formula, symmetry, case, theory, remark, donor level (0/+) above E_v [eV]
monoclinic C₁₇K₁₇NS₄Cd, C2, missing nitrogen atom, ML-r²SCAN+rVV10 with HSE06 band edges, further charges may be stable, 1.25
orthorhombic Zn₃MgTeS₃, Pmn2₁, chlorine at the sulfur position, ML-r²SCAN+rVV10 with HSE06 band edges, further charges may be stable, 2.88
orthorhombic Bi₂MgBa₂, Cmc2₁, gallium at the magnesium position, ML-r²SCAN+rVV10 with HSE06 band edges, further charges may be stable, 0.74
triclinic V₃BiSr₂O₁₁, P1̄, tin at the bismuth position, ML-DD-RSH-CAM, further charges may be stable, 3.17
Ba4P6O19, P-1, O vacancy, ML-DD-RSH-CAM, further charges may be stable, 4.54
trigonal Cd₂TeSe, P3m1, tellurium self-interstitial, ML-DD-RSH-CAM, further charges may be stable, 0.49
La2Zr2O7, C2/m, Si on Zr's site, ML-r²SCAN with HSE06 band edges, further charges may be stable, 1.17
rhombohedral ZnMgTe₂, R3m, zinc on the tellurium site, ML-r²SCAN+rVV10 with HSE06 band edges, further charges may be stable, 1.13
Cs3Bi2Br9, P21/c, Br vacancy, ML-r²SCAN+rVV10 with HSE06 band edges, further charges may be stable, 2.07
tetragonal ZnCdSe₂, P4̄m2, dysprosium at the cadmium position, ML-HSE, further charges may be stable; 4f levels left out, 1.84
triclinic C₃₀H₃₂N₂, P1̄, missing nitrogen atom, ML-HSE, further charges may be stable, 0.36
orthorhombic Cs₂NpO₆, Immm, niobium at the neptunium position, ML-HSE, further charges may be stable, 1.10
Sn3SiO8, Immm, Si on Sn's site, ML-DD-RSH-CAM, further charges may be stable, 1.46
orthorhombic ScCuSrSe₂S, Cmcm, chromium at the copper position, ML-r²SCAN with HSE06 band edges, further charges may be stable, 0.86
rhombohedral indium monoselenide (InSe), R3m, chlorine at the selenium position, ML-r²SCAN+rVV10 with HSE06 band edges, further charges may be stable, 1.12
orthorhombic osmium sesquisilicide (Os₂Si₃), Pbcn, barium at the silicon position, ML-HSE, further charges may be stable, 0.44
orthorhombic BeHgTe₂, Pna2₁, tellurium on the mercury site, ML-r²SCAN with HSE06 band edges, further charges may be stable, 0.32
rhombohedral GaSrPS, R3m, sulfur on the phosphorus site, ML-r²SCAN with HSE06 band edges, further charges may be stable, 1.61
cubic boron arsenide (BAs), F4̄3m, oxygen at the arsenic position, ML-r²SCAN with HSE06 band edges, further charges may be stable, 0.31
ErMoO4F, P21/c, Au on Mo's site, ML-HSE, further charges may be stable; 4f levels left out, 1.51
tetragonal ZnNaP, P4/nmm, aluminum at the zinc position, ML-DD-RSH-CAM, further charges may be stable, 1.93
rhombohedral Al₄CdAs₄S, R3m, aluminum self-interstitial, ML-HSE, further charges may be stable, 2.16
orthorhombic NaSi₂N₃, Cmc2₁, chromium at the sodium position, ML-DD-RSH-CAM, further charges may be stable, 3.95
monoclinic TiSr₂Te₂O₂, P2₁/c, aluminum at the titanium position, ML-r²SCAN with HSE06 band edges, further charges may be stable, 0.16